{"formula": "CoMgSb", "sg": "Imma", "xc": "ML-r²SCAN", "unscreened plasma frequency [eV]": 2.26}